# Output of a DFT surrogate

We ran ML-r2SCAN+rVV10 on non-crystalline (TiO₂)₀.₅₄(GeO₂)₀.₃₄(SiO₂)₀.₁₂ (remark: a learned potential made the glass) and found that its density is 3.65 g/cm³.

We ran ML-HSE on Li on Zn's site in BaZn2(PO4)2 in P21/c (remark: further charges may be stable) and found that its transition level above valence band (0/-1) is 0.88 eV.

We ran ML-r2SCAN with HSE06 band edges on F vacancy in RaInF5 in C2/c (in the growth that favours it most) (remark: further charges may be stable) and found that its formation energy with Fermi level in mid gap is -0.58 eV.

When cubic Cu₃NbTe₄(310) surface in P4̄3m (from the bulk band edges) is calculated with ML-r²SCAN, the ionization potential is 4.61 eV.

We ran ML-r2SCAN+rVV10 on tetragonal C₂₄H₂₀BCs in I4̄2m (remark: without LO-TO splitting) and found that its highest zone-center phonon frequency is 3184 cm⁻¹.

When C on N's site in Hf2Si4C3N12 in P63/m is calculated with ML-HSE (remark: further charges may be stable), the transition level above valence band (+1/0) is 0.67 eV.

When tetragonal Y₂MoO₆ in I4̄2m is calculated with ML-r²SCAN, the formation energy is -3.17 eV per atom.

We ran ML-HSE on monoclinic NaVAs₂S₆(010) surface in P2/c (from the bulk band edges) and found that its ionization potential is 6.30 eV.